Estimates for ideal, clean interfaces

| Compound | Theory | Remark | Work of separation [J/m²] |
|---|---|---|---|
| monoclinic Ni3Sn4(20-1) with an orthorhombic HfTe5(010) overlayer | ML-estimated r2SCAN+rVV10 | - | 0.8 |
| Ag(111) on CaF2(110) (fluorite type) | ML-estimated r2SCAN+rVV10 | this method failed a lab check: a work of adhesion's change between two substrates | 0.5 |
| trigonal GaAsO4(0001) with a hexagonal Co(0001) overlayer | ML-estimated r2SCAN+rVV10 | this method failed a lab check: work of separation | 1.6 |
| hexagonal Ta4AlC3(0001) with a hexagonal VB2(10-11) overlayer | ML-estimated r2SCAN+rVV10 | - | 4.8 |
| tetragonal Nb3Si(100) with a tetragonal Pd4S(001) overlayer | ML-estimated r2SCAN+rVV10 | - | 4.8 |
| cubic AlAs(110) with an orthorhombic SrSn(010) overlayer | ML-estimated r2SCAN+rVV10 | this method failed a lab check: work of separation | 0.7 |
| tetragonal CuInS2(103) with a cubic Cu(110) overlayer | ML-estimated r2SCAN+rVV10 | this method failed a lab check: work of separation | 1.9 |
| Bi(0001) on WSi2(110) (molybdenum disilicide type) | ML-estimated r2SCAN+rVV10 | this method has passed no lab check, and failed one on pairs that react | 1.2 |
| hexagonal WSe2(0001) with a cubic AcH2(110) overlayer | ML-estimated r2SCAN+rVV10 | this method failed a lab check: work of separation | 0.9 |
| trigonal CaMg2As2(10-11) with a cubic Pd3Sn(110) overlayer | ML-estimated r2SCAN+rVV10 | this method failed a lab check: work of separation | 1.8 |
| I-4 ZnIn2Te4(001) on F-43m CdS(100) | ML-estimated r2SCAN+rVV10 | - | 0.8 |
| cubic LaRu2(111) with a rhombohedral PdCoO2(01-15) overlayer | ML-estimated r2SCAN+rVV10 | - | 3.3 |
| P42/mnm GeO2(110) on F-43m GaSb(110) | ML-estimated r2SCAN+rVV10 | - | 0.9 |
| cubic HfC(100) with a cubic Cu3Au(100) overlayer | ML-estimated r2SCAN+rVV10 | - | 2.6 |
| monoclinic ZrS3(001) with a tetragonal MoSi2(101) overlayer | ML-estimated r2SCAN+rVV10 | this method failed a lab check: work of separation | 0.9 |
| hexagonal YCu5(10-10) with a cubic ThN(100) overlayer | ML-estimated r2SCAN+rVV10 | - | 2.2 |
| orthorhombic W2C(010) with a cubic Ta(111) overlayer | ML-estimated r2SCAN+rVV10 | - | 6.1 |
| P-31c Ti3O(10-10) on Im-3m Nb(110) | ML-estimated r2SCAN+rVV10 | - | 3.7 |
| Pm-3m TbZn(110) on Fd-3m LuIr2(100) | ML-estimated r2SCAN+rVV10 | - | 3.6 |
| Pnnm Zr2Se(100) on Cmcm ZrSi(010) | ML-estimated r2SCAN+rVV10 | - | 1.8 |
| Pm-3m MgAu(111) on Imm2 SrSi6N8(010) | ML-estimated r2SCAN+rVV10 | this method failed a lab check: work of separation | 1.6 |
| trigonal PtTe2(0001) with a hexagonal ScTe(10-10) overlayer | ML-estimated r2SCAN+rVV10 | - | 0.3 |
| trigonal Se(10-10) with a cubic Au(100) overlayer | ML-estimated r2SCAN+rVV10 | this method failed a lab check: work of separation | 0.9 |
| rhombohedral ZnTiO3(0001) with a rhombohedral KNdTe2(0001) overlayer | ML-estimated r2SCAN+rVV10 | - | 0.6 |